CuGaO2 (R-3m), (01-15) surface, from the bulk band edges / ML-r²SCAN / ionization potential 4.81 eV
Sb₃Zr electrode on a-ZrO₂ / ML-r²SCAN (remark: a learned potential made the glass; this method failed a lab check) / Φ_m,eff 4.25 eV
RbAgHfTe₃ (No. 11), As on the Te site (AsTe), Δμ at the growth limit of lowest defect ΔH_f / ML-r2SCAN with HSE06 band edges (remark: further charges may be stable) / formation energy (E_F = E_g/2) 0.40 eV
Ba₄Ir₂Ga₃ (No. 12) / ML-r²SCAN / ħω_p 2.47 eV
GaAsP (P content 12.5%)/AlAs, coherently strained to (110)-oriented Ge / ML-HSE06+SOC (remark: this method failed a lab check) / valence-band offset (GaAs₀.₈₇₅P₀.₁₂₅ minus AlAs) 0.54 eV
CoSc₂VS₆ (No. 141) / ML-r2SCAN+rVV10 / formation energy per atom -1.45 eV/atom
In₅AlCl₈ (No. 119) / ML-r2SCAN+rVV10 / effective mass of holes 2.05 m_0
BaTiO₃/Sr₀.₅Pb₀.₅HfO₃, coherently strained to (001)-oriented Ca₀.₅Pb₀.₅HfO₃ / an ML model of a dielectric-dependent hybrid+SOC (remark: this method failed a lab check) / conduction-band offset (Sr₀.₅Pb₀.₅HfO₃ minus BaTiO₃) 1.52 eV
Ti₂Pt₂InSb (No. 122), temp. 300 K / ML-r²SCAN / isotope-pure lattice thermal conductivity (LTC) 12.9 W m-1 K-1
GaVO₄ (No. 152), native Ga interstitial (Gaᵢ), Δμ at the growth limit of lowest defect ΔH_f / ML-r2SCAN with HSE06 band edges (remark: further charges may be stable) / formation energy (E_F = E_g/2) 1.32 eV
S-Te-Sn-Ag glass (29 at.% Te, 25 at.% Sn and 13 at.% Ag, balance S) / ML-r²SCAN (remark: a learned potential made the glass) / zero-frequency dielectric constant 24.7
Pd₂Al₂O₇ (No. 12) / ML-HSE / ε_∞ 5.14
Pr2Rh3Ge5 (Ibam) / ML-r²SCAN / ħω_p 2.64 eV
a-Si–Al–O–N (33.3 at.% Si, 2.9 at.% Al, 49.8 at.% O and 14 at.% N) / ML-HSE (remark: a learned potential made the glass) / estimated bandgap with tail states 5.00 eV
Li₃(PbO₃)(OH) (No. 11) / ML-HSE / ε_∞ 3.46
Co₆Au₂C (No. 123) / ML-r²SCAN / ħω_p 3.81 eV